Compound & Space group & Method & Remark & Estimated minimum direct energy gap [eV] \\
\hline
FeLuH$_6$ & R-3m & ML-HSE & - & 3.00 \\
V$_2$TeO$_8$ & P-3 & ML-HSE & - & 3.53 \\
Hf$_2$CsN$_3$ & I4/mmm & ML-GGA-PBEsol & - & 1.31 \\
Rb2Cd3Cl8 & C2/m & ML-HSE & - & 5.19 \\
SnScRbBr$_6$ & P312 & ML-r²SCAN+rVV10 & - & 2.83 \\
Rb$_4$K$_4$S$_3$O & R32 & ML-SCAN & - & 2.16 \\
C7H7MnN7O & Cc & ML-r²SCAN+rVV10 & - & 1.91 \\
AuCa$_2$O$_2$Br & R-3m & ML-HSE & - & 4.05 \\
Sc$_3$Lu$_3$Ac$_{10}$O$_{24}$ & P-1 & ML-HSE & - & 5.03 \\
WPb$_3$O$_6$ & R-3 & ML-GW (G0W0 from r²SCAN) & - & 3.63 \\
RbHICl & P-1 & ML-r²SCAN+rVV10 & - & 4.62 \\
Th2MgZnCd2Te8 & P-1 & ML-r²SCAN+rVV10 & - & 1.13 \\
MgZnS2 & P3m1 & ML-HSE & - & 3.62 \\
CdV2O5 & P-6m2 & ML-r²SCAN & - & 0.75 \\
Li6TiO4F2 & F-43m & ML-HSE & - & 6.41 \\
Cd$_2$Mg$_9$BaTe$_{10}$S$_2$ & Pmm2 & ML-HSE & - & 2.49 \\
C10Na10Br2Cu2N2 & P-1 & ML-HSE & - & 2.75 \\
NaIrF5 & C2/c & ML-HSE & - & 2.45 \\
C7H12F2O2 & P-1 & ML-r²SCAN+rVV10 & - & 6.04 \\
Ag8Al8SeS15 & C2 & ML-HSE & - & 3.01 \\
Sn2Te3 & P-3 & ML-HSE & - & 0.96 \\
Ca2BeSb2 & P-1 & ML-HSE & - & 1.04 \\
SrRb$_6$Cl$_8$ & Fm-3m & ML-r²SCAN & - & 5.64 \\
Pd$_3$Ba$_2$O$_8$ & R-3m & ML-r²SCAN & - & 0.92 \\
Cs10W6S4O35 & P-1 & ML-HSE & - & 5.15 \\
LaBr$_2$Cl & P2$_1$/m & ML-HSE & - & 4.85 \\
CoCsF$_3$ & P6$_3$/mmc & ML-r²SCAN & - & 2.12 \\
CaLaMgSbO$_4$F$_4$ & C2 & ML-r²SCAN & - & 4.36 \\
KCdAs$_4$ & C2 & ML-HSE & - & 1.63 \\
CdZn$_2$Te$_2$S & Imm2 & ML-HSE & - & 1.97 \\
Ta$_2$HoYO$_8$ & Fmmm & ML-HSE & 4f levels left out & 5.43 \\
HfMgBa$_2$S$_5$ & Cmc2$_1$ & ML-HSE & - & 2.21 \\